These calculated values have been blurred a little, so none is exact.

For a S dopant on an O site paired with the H interstitial in baddeleyite-type HfO2 (remark: a level of S_O–H_i may be missing), approximate HSE06 gives the binding energy (positive if they attract) (between neutral defects) as 0.5 eV.
In the case of the F interstitial paired with the H interstitial in c-Si, the binding energy (positive if they attract) (between neutral defects) from approximate HSE06 is about 1.72 eV.
Turning to O on C's site next to P on Si's site in 3C-SiC (F-43m), the approximate HSE06 binding energy (positive if they attract) (between neutral defects) amounts to about 0.73 eV.
Here the binding energy (positive if they attract) (between neutral defects) for a Si dopant on an Al site paired with the H interstitial in theta-Al2O3 is given by approximate HSE06 as 4.28 eV.
Here the binding energy (positive if they attract) (between neutral defects) for Si on Al's site next to Sr on La's site in rhombohedral LaAlO3 (R-3c) is given by approximate HSE06 as 5.3 eV.
Within approximate HSE06, the binding energy (positive if they attract) (between neutral defects) for a Be dopant on a Ga site paired with a C dopant on an O site in β-Ga2O3 (C2/m, no. 12) comes to 1.53 eV.
We report the approximate HSE06 binding energy (positive if they attract) (between neutral defects) for interstitial H next to interstitial O in alpha-Al2O3 (R-3c) as 3.0 eV.
